RbLa$_{3}$F$_{10}$ (1 0 0) (No. 225), from the bulk band edges
functional: ML-DFT (r2SCAN)
ionization potential: 7.83 eV

Bi$_{6}$TeO$_{12}$ (11-20) (No. 148), from the bulk band edges
functional: ML-DFT (r2SCAN)
ionization potential: 5.13 eV

CS$_{2}$ (1 0 0) (No. 26), from the bulk band edges
functional: ML-hybrid DFT (HSE06)
ionization potential: 6.48 eV

Sr2Re3O8 (C2/m), (110) surface, from the bulk band edges
functional: ML-DFT (r2SCAN)
ionization potential: 3.54 eV

CuCdAlS$_{3}$ (0 5 1) (No. 20), from the bulk band edges
functional: ML-DFT (r2SCAN)
ionization potential: 5.49 eV

RuAsS (1 1 0) (No. 29), from the bulk band edges
functional: ML-DFT (r2SCAN)
ionization potential: 5.35 eV

wurtzite-stannite Cu$_{2}$CdSiS$_{4}$ (0 1 0), from the bulk band edges
functional: ML-hybrid DFT (HSE06)
ionization potential: 5.82 eV

BaCu$_{2}$Se$_{4}$ (0 1 0) (No. 11), from the bulk band edges
functional: ML-DFT (r2SCAN)
ionization potential: 4.85 eV

Ba$_{2}$SiTe$_{2}$Se$_{2}$ (0 1 1) (No. 11), from the bulk band edges
functional: ML-hybrid DFT (HSE06)
ionization potential: 4.69 eV

Sr$_{4}$CuO$_{5}$ (0 0 1) (No. 10), from the bulk band edges
functional: ML-hybrid DFT (HSE06)
ionization potential: 4.12 eV

Na$_{4}$WO$_{5}$ (1 2 1) (No. 87), from the bulk band edges
functional: ML-hybrid DFT (HSE06)
ionization potential: 6.02 eV

Sr6GdN5 (P63/mcm), (10-12) surface, from the bulk band edges
functional: ML-hybrid DFT (HSE06)
ionization potential: 2.33 eV